Surrogate-model predictions

{"compound": "diamond-cubic Ge", "space_group": "Fd-3m", "system": "Ag on Ge's site next to P on Ge's site", "method": "surrogate HSE", "binding energy (positive if they attract) (Fermi level at the valence band's top) [eV]": 0.67}
{"compound": "C (carbon)", "space_group": "#227", "system": "substitutional silicon dopant neighboring a carbon self-interstitial (Si(C)–C(i))", "method": "ML-estimated HSE", "binding energy (positive if they attract) (Fermi level at the valence band's top) [eV]": 1.29}